Estimates from a network trained on simulations for known or invented materials:

With ML-r²SCAN, we obtain for LaPdZnAl2 (space group Imm2) an unscreened intraband plasma energy of 4.74 eV. With ML-r²SCAN, we obtain for YZrGa (space group P6_3/mmc) a wavelength of the reflectance dip of 532 nm. With ML-r²SCAN, we obtain for Na3ReO5 (space group P3121) a F_vib(100 K) of 59.6 meV atom⁻¹. Calculations on Hf3Zn4Sb2 (space group C2/m) with ML-r²SCAN yield an interband imaginary permittivity ε″ at 1 eV of 30.4. Calculations on C22H32NiN12O10 (space group P-1) with ML-r2SCAN+rVV10 yield an energy distance to the next-lowest conduction band with the same spin orientation of 0.13 eV. With ML-r2SCAN+rVV10, we obtain for the Cd(0001)/Ta3N5(011) interface an interface spacing of 1.93 Å. With ML-r2SCAN+rVV10 with HSE06 band edges, we obtain for Cs on Mg's site in CsMg4Sb3 (space group P4/mmm) (in the growth that favours it most) (remark: further charges may be stable) a charge-state +1 formation energy (E_F at the VB maximum) of 2.25 eV. With ML-r²SCAN, we obtain for Y2NiAl3Si4 (space group P-4m2) an interband imaginary permittivity ε″ at 3 eV of 18.5.